Estimated by a model fitted to DFT

rhombohedral ZnPdF6(01-12)/monoclinic ScAl3N4(010) [wurtzite (11-20)] | ML-estimated r2SCAN+rVV10 | work of separation W_sep: 3.62 J/m2
Mo(110) coating on rock salt-structured TiC(001) | ML-estimated r2SCAN+rVV10 (remark: this method has passed no lab check, and failed one on pairs that react) | work of separation W_sep: 3.9 J/m2